Estimated by a model fitted to DFT

1. 4H-SiC, complex of an O_C substitution and Sn at a C site: ML-HSE06 (remark: shallow levels aren't counted) +2/0 level relative to the VBM 1.84 eV
2. monoclinic HfO2 [P21/c], complex of potassium substituting for hafnium and strontium on the hafnium site: estimated HSE06 (remark: shallow levels aren't counted) -3/-5 thermodynamic level (from VBM) 2.58 eV
3. m-ZrO2, Si substituting for Zr directly beside Se on the O sublattice: ML-predicted HSE06 (remark: shallow levels aren't counted) +6/+4 charge-state transition energy above the VBM 0.28 eV
4. rutile SnO2, La-on-Sn substitution next to substitutional La on the Sn site: surrogate HSE06 binding energy with pair and constituents neutral 0.82 eV
5. alpha-Al2O3, one Be atom in place of a host Al atom as a nearest neighbour of substitutional Be on the Al site: ML-estimated HSE06 (remark: shallow levels aren't counted) transition level above valence band (+2/+1) 0.52 eV
6. wurtzite GaN, N_i interstitial paired with a Ni_i interstitial: estimated HSE06 (remark: shallow levels aren't counted) position of the +3/+2 level above the VBM 0.06 eV
7. TiO2 [I41/amd], interstitial fluorine diffusion, anatase, charge -1: ML-r2SCAN diffusion barrier 0.58 eV
8. SiGe, ordered as zinc blende (the real alloy is random), beryllium at a germanium site paired with scandium at a silicon site: ML-estimated HSE06 binding energy (positive if they attract) (Fermi level at the valence band's top) 0.26 eV
9. silicon, vacancy of Si next to interstitial Ni: ML-estimated HSE06 (remark: shallow levels aren't counted) +1/0 level, VBM-referenced 0.11 eV
10. InGaZnO4 [P2/m], Ge_Zn-Zn_i complex, an ordered alloy: surrogate HSE06 (remark: shallow levels aren't counted) ε(+4/+2) referenced to the valence band edge 2.11 eV
11. α-quartz SiO2, extra, interstitial potassium atom beside a copper atom at an interstitial site: surrogate HSE06 (remark: shallow levels aren't counted) 0/-2 thermodynamic level (from VBM) 7.54 eV
12. rock-salt MgO, B_Mg-S_O complex: surrogate HSE06 (remark: shallow levels aren't counted) transition level above valence band (+5/+3) 0.34 eV